ML-r2SCAN+rVV10 gives K2ScP2S7 [P-1] a G-modulus of 10.4 GPa. ML-r2SCAN gives rhombohedral NS₃ [No. 166] a G-modulus of 5.8 GPa. ML-r2SCAN+U gives trigonal CrO₆SbSi [No. 163] a G-modulus of 147 GPa. ML-r2SCAN gives orthorhombic Ag₃Ba₆In₈Mg₄ [No. 63] a G-modulus of 19.1 GPa.